crystal	space group	theory	r²SCAN bandgap excluding SOC [eV]
Fr<sub>2</sub>PbI<sub>2</sub>Cl<sub>2</sub>	I4/mmm	ML-r²SCAN	2.85
Cs4OBr2	I4/mmm	ML-r²SCAN	1.15
InBrCl2	Cccm	ML-r²SCAN	3.24
BaLaAuSeS<sub>2</sub>	Cmcm	ML-r²SCAN	1.96
Te(WO<sub>3</sub>)(SeO<sub>3</sub>)	C2/c	ML-r²SCAN	2.64
Ag3(AsF6)Cl2	C2/m	ML-r²SCAN	2.17
CaScO<sub>2</sub>I	P2<sub>1</sub>/c	ML-r²SCAN	3.85
AcI<sub>2</sub>Br	Cmcm	ML-r²SCAN	3.31